Rough figures, taken from calculations and perturbed at random.

In this work, the unrelaxed W$_{sep}$ for the single-layer antimonene/TaC(100) interface at the approximate r2SCAN+rVV10 level is about 0.89 J/m^2.
The approximate r²SCAN rigid work of separation for a crystalline Ir$_3$Hf/a-HfO$_2$ stack, interfacial oxygen 4.5 nm⁻² (remark: a learned potential made the glass) is 4.2 J/m^2.
Method: approximate r²SCAN; property: rigid work of separation; structure: crystalline MoNbC2 on amorphous ZrO2 with 4.5 O/nm² between them (remark: a learned potential made the glass); value: 2.34 J/m^2.
At the approximate r2SCAN+rVV10 level, the unrelaxed W$_{sep}$ for the single-layer HfS$_2$/NbS$_2$ interface is about 0.3 J/m^2.
When a largely disordered Ni$_3$Hf/a-HfO$_2$ stack, interfacial oxygen 7 nm⁻² (remark: a learned potential made the glass) is treated with approximate r²SCAN, the rigid work of separation is about 3.74 J/m^2.
Estimated rigid work of separation for a BaPt/a-ZrO$_2$ stack (remark: a learned potential made the glass) (approximate r²SCAN): 2.03 J/m^2.
When Mo3Ti on amorphous ZrO2 (remark: a learned potential made the glass) is treated with approximate r²SCAN, the rigid work of separation is 3.6 J/m^2.
The approximate r²SCAN result for the rigid work of separation of a crystalline Al/a-HfO$_2$ stack, interfacial oxygen 2 nm⁻² (remark: a learned potential made the glass) is 2.80 J/m^2.
For a system consisting of the single-layer PtSe$_2$/Bi(01$\bar{1}$2) interface, the approximate r2SCAN+rVV10 unrelaxed W$_{sep}$ is 0.50 J/m^2.
The approximate r²SCAN value of the rigid work of separation for a crystalline Zr$_3$MoC$_4$/a-HfO$_2$ stack, interfacial oxygen 2 nm⁻² (remark: a learned potential made the glass) is 3.17 J/m^2.
If you need the unrelaxed W$_{sep}$ for the single-layer ZrS$_2$/Au(111) interface, approximate r2SCAN+rVV10 gives 0.2 J/m^2.
The unrelaxed W$_{sep}$ that approximate r2SCAN+rVV10 assigns to the single-layer InSe/NbS$_2$ interface is about 0.08 J/m^2.
Density functional theory with approximate r2SCAN+rVV10 puts the unrelaxed W$_{sep}$ for the single-layer BiOCl/Mo(111) interface (remark: the sheet didn't stay whole) at about 0.93 J/m^2.
